Surrogate-model predictions

estimated HSE06 run on wurtzite ZnO (space group P63mc), C_O-S_O complex finished: binding energy (attraction positive) for C_O(0) + S_O(0) → C_O–S_O(0) = 0.44 eV
estimated HSE06 run on wurtzite GaN, C_i-N_i pair finished: reaction energy gain for C_i(+1) + N_i(+1) → C_i–N_i(+2) = 1.63 eV
ML-estimated HSE06 run on zinc-blende GaAs (space group F-43m), C_As-Ga_As complex finished: binding energy (positive if they attract) (C_As(-1) + Ga_As(-1) → C_As–Ga_As(-2)) = -0.11 eV
ML-estimated HSE06 run on rock-salt MgO, C_O-S_O complex finished: association energy for C_O(+4) + S_O(0) → C_O–S_O(+4) = 1.34 eV
surrogate hybrid DFT (HSE06) run on diamond cubic Si (space group Fd-3m), Ga on Si's site next to vanadium (V, which isn't a vacancy) on Si's site finished: binding energy (positive if they attract) (Ga_Si(-1) + vanadium_Si(+1) → Ga_Si–vanadium_Si(0)) = 0.86 eV
ML-HSE06 run on diamond-cubic Ge (space group Fd-3m), Al on Ge's site next to In on Ge's site finished: binding energy (positive if they attract) (between neutral defects) = -0.12 eV
ML-estimated HSE06 run on cassiterite (SnO2), substitutional Ga on the Sn sublattice paired with Sr in place of one Sn atom finished: defect-pair binding energy for Ga_Sn(-1) + Sr_Sn(0) → Ga_Sn–Sr_Sn(-1) = 0.94 eV
ML-estimated HSE06 run on m-HfO2, complex of As replacing a Hf atom and interstitial Mn finished: Fermi-level-dependent binding energy at mid-gap = 0.85 eV
surrogate HSE06 run on 4H-SiC, Ge on Si's site next to interstitial Be finished: binding energy (positive if they attract) (Ge_Si(0) + Be_i(+2) → Ge_Si–Be_i(+2)) = 0.14 eV
surrogate HSE06 run on C (space group Fd-3m), Fe_i-Li_i complex finished: E_B (neutral) = 2.54 eV
ML-HSE06 run on bixbyite In2O3, Cl_O-N_O complex finished: association energy for Cl_O(+1) + N_O(+1) → Cl_O–N_O(+2) = -0.12 eV
ML-estimated HSE06 run on quartz-type GeO2, S substituting for O with one Mn atom in place of a host Ge atom as its nearest neighbour finished: binding energy of the complex formed via Mn_Ge(0) + S_O(0) → Mn_Ge–S_O(0) = 0.41 eV
estimated HSE06 run on bulk hexagonal BN, 1NN complex of Zr at a site normally held by B with the Ba_B substitutional defect finished: association energy for Ba_B(0) + Zr_B(+1) → Ba_B–Zr_B(+1) = 1.29 eV
ML-predicted HSE06 run on alpha-Al2O3 (space group R-3c), strontium at an aluminum site beside germanium at an aluminum site finished: binding energy (positive if they attract) (between neutral defects) = 5.52 eV
surrogate HSE06 run on crystalline InGaZnO4, with Ga and Zn ordered in rows, Mg in place of one In atom paired with W replacing a Ga atom finished: binding energy (positive if they attract) (between neutral defects) = 2.83 eV
ML-predicted HSE06 run on hexagonal La2O3, interstitial Cl atom next to substitutional C on the La site finished: binding energy for all-neutral constituents = 3.77 eV